{"compound": "Ca7Ag3N2 (calcium silver nitride)", "space_group": "#65", "system": "(010) slab", "method": "ML-r2SCAN", "E_surf [J m-2]": 0.58}
{"compound": "Cd3Hg3SeSO4", "space_group": "#18", "method": "ML-r2SCAN", "static dielectric constant": 11.6}
{"compound": "Ca3Al2Si3O12 garnet", "system": "Mn replacing Al", "method": "ML-r²SCAN with HSE06 band edges", "remark": "further charges may be stable", "(0/1-) thermodynamic transition level above the valence band edge [eV]": 4.04}
{"compound": "Na2BiInS4 (sodium bismuth indium sulfide)", "space_group": "#10", "method": "ML-r2SCAN", "effective mass of holes [m_e]": 0.84}
{"compound": "a-Co55Hf17Cu14Ti14 (at.%)", "method": "ML-r2SCAN", "remark": "a learned potential made the glass", "ρ [g/cm³]": 9.80}
{"compound": "CsPaWO6 (cesium protactinium tungsten oxide)", "space_group": "#74", "system": "Pa self-interstitial, Δμ at the growth limit of lowest defect ΔH_f", "method": "ML-r²SCAN with HSE06 band edges", "remark": "further charges may be stable", "E_form (E_F at midgap) [eV]": -1.37}
{"compound": "ZrZn4In2S9 (zirconium zinc indium sulfide)", "space_group": "#14", "method": "ML-HSE06", "predicted energy band gap [eV]": 2.23}
{"compound": "Ba2HfSe2Te2", "space_group": "#55", "method": "ML-HSE06", "predicted energy band gap [eV]": 1.09}
{"compound": "YNi2Au3", "space_group": "C2221", "method": "ML-r2SCAN", "shear modulus [GPa]": 46.2}
{"compound": "In2Si2O7(010) [C2/m]/Ba2ZrS4(001) [I4/mmm], fit 2", "method": "ML-r²SCAN+rVV10 with HSE06 band edges", "ΔE_v (In2Si2O7 relative to Ba2ZrS4) [eV]": -1.93}
{"compound": "amorphous Zr51Si34Bi15 oxide", "method": "ML-r²SCAN with HSE06's shift", "remark": "a learned potential made the glass; this method failed a lab check", "predicted optical band gap E_g from the Tauc plot [eV]": 4.73}
{"compound": "Y2ZnSe4", "space_group": "I-43d", "method": "ML-r²SCAN+rVV10", "effective mass of holes [m_e]": 0.80}
{"compound": "Mo3W on amorphous ZrO2 with 4.5 O/nm² between them", "method": "ML-r2SCAN", "remark": "a learned potential made the glass", "unrelaxed work of adhesion [J m-2]": 3.25}
{"compound": "CaCoGeO4", "space_group": "P-1", "method": "ML-r²SCAN+U", "effective mass of holes [m_e]": 11.9}
{"compound": "Y2MnB6 (yttrium manganese boride)", "space_group": "#55", "system": "(010) slab", "method": "ML-r2SCAN", "E_surf [J m-2]": 2.66}
{"compound": "GaTe(20-1) [C2/m]/CdS(11-20) [P6_3mc] junction", "method": "ML-r²SCAN+rVV10", "remark": "this method failed a lab check", "ideal work of separation [J m-2]": 0.25}